Estimated by a model fitted to DFT

C15 MgCu2(111) on B2 VTc(111) was studied in estimated r2SCAN+rVV10, where its work of separation equals 3.55 J/m².
Pa-3 ZnSe2(100) on Fm-3m KCl(100) was studied in estimated r2SCAN+rVV10, where its work of separation equals 0.27 J/m².
R-3m LiPb(10-11) on I-43d Sc4C3(110) was studied in estimated r2SCAN+rVV10 (remark: this method failed a lab check: work of separation), where its work of separation equals 1.87 J/m².
hexagonal Zr5Si3(10-10) on tetragonal Ta2B(101) was studied in estimated r2SCAN+rVV10, where its work of separation equals 4.37 J/m².
Within estimated r2SCAN+rVV10, tetragonal MnIr(112) on SiC(110) (F-43m) (remark: this method failed a lab check: work of separation) is found to have a work of separation of 3.4 J/m².
monoclinic Ni3Sn4(100) on L21 Co2FeAl(111) was studied in estimated r2SCAN+rVV10, where its work of separation equals 3.63 J/m².
Within estimated r2SCAN+rVV10, P63/mmc Ti2InN(0001) on I4/mmm ZrH2(101) is found to have a work of separation of 3.21 J/m².
the Ir(001)/B-terminated TiB2(0001) (aluminium diboride structure) interface was studied in estimated r2SCAN+rVV10 (remark: this method has passed no lab check, and failed one on pairs that react), where its work of separation equals 5.46 J/m².
Within estimated r2SCAN+rVV10, P4mm BaTiO3(110) on P3121 Se(10-10) is found to have a work of separation of 0.33 J/m².
Within estimated r2SCAN+rVV10, bcc Mo(110) on hexagonal Zr(0001) is found to have a work of separation of 4.47 J/m².
the Li(110)/Si-terminated W5Si3(110) (W5Si3 structure) interface was studied in estimated r2SCAN+rVV10 (remark: this method has passed no lab check, and failed one on pairs that react), where its work of separation equals 2.14 J/m².
Within estimated r2SCAN+rVV10, the Y(0001)/VB(101) (CrB structure) interface (remark: this method has passed no lab check, and failed one on pairs that react) is found to have a work of separation of 3.18 J/m².
cubic MgAu(111) on orthorhombic RbO(011) was studied in estimated r2SCAN+rVV10 (remark: this method failed a lab check: work of separation), where its work of separation equals 0.45 J/m².
Within estimated r2SCAN+rVV10, trigonal La2O2Se(0001) on tetragonal TlSe(100) is found to have a work of separation of 0.41 J/m².
Within estimated r2SCAN+rVV10, A15 Nb3Au(110) on CsCl-type NdZn(110) is found to have a work of separation of 3.22 J/m².
Within estimated r2SCAN+rVV10, L12 CuAu3(100) on kesterite Cu2ZnGeTe4(001) (remark: this method failed a lab check: work of separation) is found to have a work of separation of 1.63 J/m².